Throughout this document, values are a machine-learned model's estimates of what the named functional would produce, not calculations or measurements. Some random noise has been added.

With estimated HSE06, the complex binding energy (positive if bound) for neutral pair from neutral constituents for interstitial Mn next to interstitial Ni in zinc-blende SiGe (F-43m, an ordered alloy) is 1.1 eV.
The entry for a Li substitutional next to a Re substitutional in α-Ge records the estimated HSE06 binding energy (positive if they attract) (between neutral defects) as about 1.5 eV.
With the estimated HSE06 functional, the binding energy (neutral defects, positive = bound) for interstitial Hf next to interstitial Ta in zinc-blende SiGe (F-43m, an ordered alloy) works out to about 1.17 eV.
The overall cluster binding energy (all species neutral, positive when more stable than the fully separated parts) obtained with estimated HSE06 for a cluster of one Mg and one Be substituted next to a vacancy in silicon-I is 3.98 eV.
For the binding energy (positive if they attract) (between neutral defects) for Hf on Si's site next to Ni on Si's site in diamond cubic Si (Fd-3m), the estimated HSE06 value is about 1.5 eV.
The estimated HSE06 functional places the binding energy (positive if they attract) (between neutral defects) for a Na$_{\mathrm{i}}$-Se$_{\mathrm{Si}}$ pair in zinc-blende Si$_{0.5}$Ge$_{0.5}$ (alloy with ordered site occupancy) at 0.3 eV.
With exchange and correlation described by estimated HSE06, the complex binding energy (neutral pair from neutral constituents, positive means attraction) for the Zr-vacancy pair (ZrSi–VGe) in zinc-blende SiGe (ordered alloy) is 2.69 eV.
With the estimated HSE06 functional, the E$_{bind}$ (positive = bound) for neutral pair from neutral constituents for Ru on Si's site next to interstitial Mn in zinc-blende SiGe (F-43m, an ordered alloy) works out to about 1.8 eV.
Next is the Ni interstitial attached to the dopant-decorated vacancy P4V in diamond-cubic Ge (Fd-3m), where estimated HSE06 puts the attachment energy (one extra neutral interstitial joining a neutral cluster, positive if bound) at 3.57 eV.
Going by estimated HSE06, the incremental binding energy (separate cluster and interstitial minus the combined complex, all neutral) for a single Li interstitial added to the SnV complex in Si should be 1.4 eV.
For the binding energy E_b (positive = bound) for neutral pair from neutral constituents of a niobium–chromium defect pair (Nb(Ge)–Cr(i)) in germanium (Ge), estimated HSE06 yields 1.59 eV.
For a lanthanum-for-silicon substitution paired with a vanadium-for-silicon substitution in zinc blende SiGe (F4̄3m, ordered alloy), estimated HSE06 gives the binding energy (positive if they attract) (between neutral defects) as about 1.9 eV.
Using estimated HSE06, we find that the total association energy (energy released when the vacancy and all dopants come together, all species neutral) for the GaZn3V complex in diamond cubic Si (Fd-3m) is 6.3 eV.
Question: For a substitutional antimony impurity paired with a substitutional cadmium impurity (Sb_Si–Cd_Si) in Si (silicon), what is the binding energy (positive if they attract) (between neutral defects) in estimated HSE06? Answer: about 1.43 eV.
